ML estimates for known or invented materials.

- MgBe13Te14 (P3): ML-r2SCAN and r2SCAN+rVV10 high-frequency dielectric constant 6.71
- PdMoO4 (No. 7): ML-hybrid DFT (HSE06) high-frequency dielectric constant 7.18
- K2Rb2SiSeO6 (No. 164): ML-DFT (r2SCAN) ion-clamped dielectric constant (r²SCAN) 2.56
- AgBrO4·3H2O (No. 186): ML-r2SCAN and r2SCAN+rVV10 high-frequency dielectric constant 2.80
- Ba4Be2Lu3In3O18 (No. 8): ML-DFT (r2SCAN) ion-clamped dielectric constant (r²SCAN) 3.99
- Ba3SnOSe4 (No. 140): ML-DFT (r2SCAN) ion-clamped dielectric constant (r²SCAN) 5.47
- Ce2CuScS5 (Cmc21): ML-DFT (r2SCAN) ion-clamped dielectric constant (r²SCAN) 9.2
- Cs2LiVS4 (No. 70): ML-r2SCAN and r2SCAN+rVV10 high-frequency dielectric constant 3.69
- ordered Mg0.25Hg0.25Zn0.5S (No. 121): ML-hybrid DFT (HSE06) high-frequency dielectric constant 5.22
- Sc2NiTiO6 (P1): ML-r2SCAN+U and HSE06 high-frequency dielectric constant 4.59
- Sr3SnSe4 (Pm-3m): ML-hybrid DFT (HSE06) high-frequency dielectric constant 8.7
- Sr4GdO(NO3)3 (No. 157): ML-hybrid DFT (HSE06) high-frequency dielectric constant 2.82
- Gd4O4S3 (No. 38): ML-hybrid DFT (HSE06) high-frequency dielectric constant 5.29
- GdAu3S6 (No. 2): ML-HSE06, on the structure from r2SCAN ion-clamped dielectric constant from the HSE06 hybrid functional 8.1
- RbKAgSCl (C2/m): ML-DFT (r2SCAN) ion-clamped dielectric constant (r²SCAN) 3.40
- GdEr3Si4O14 (No. 130): ML-hybrid DFT (HSE06) high-frequency dielectric constant 3.22
- Tl2GeO2 (No. 2): ML-DFT (r2SCAN) ion-clamped dielectric constant (r²SCAN) 7.26
- BaCaTiO4 (P21/m): ML-r2SCANh high-frequency dielectric constant 3.20
- NbVO5 (No. 9): ML-r2SCAN+U high-frequency dielectric constant 4.88
- Li2Y3Ag4Bi3S12 (No. 2): ML-DFT (r2SCAN) ion-clamped dielectric constant (r²SCAN) 8.5
- Mg5MnV2O8 (No. 6): ML-r2SCAN+U and HSE06 high-frequency dielectric constant 3.83
- Ba4Sr8Hf6Fe6O33 (No. 123): ML-DFT (r2SCAN) ion-clamped dielectric constant (r²SCAN) 4.80
- La4ZnTi3O12 (No. 2): ML-r2SCAN+U and HSE06 high-frequency dielectric constant 5.07
- HfZn2GeMoO7 (No. 47): ML-DFT (r2SCAN) high-frequency dielectric constant 5.06
- BaAl2O4 (No. 7): ML-hybrid DFT (HSE06) high-frequency dielectric constant 2.77
- IrAsSe (Pca21): ML-HSE06, on the structure from r2SCAN+rVV10 ion-clamped dielectric constant from the HSE06 hybrid functional 13.9
- Rb2Mn2AsPO8 (P21/m): ML-hybrid DFT (HSE06) high-frequency dielectric constant 2.63
- Rb2Cu2(P2O7)F2 (No. 15): ML-PBEsol+U high-frequency dielectric constant 2.85
- Hg2BeO3 (No. 36): ML-r2SCAN and r2SCAN+rVV10 high-frequency dielectric constant 6.90
- C15H9BrCrO3 (P-1): ML-hybrid DFT (HSE06) high-frequency dielectric constant 3.15
- Ba4Li3Ca4P4H9N16 (No. 4): ML-hybrid DFT (HSE06) high-frequency dielectric constant 3.82
- Ca2CdP2 (No. 36): ML-DFT (r2SCAN) ion-clamped dielectric constant (r²SCAN) 8.2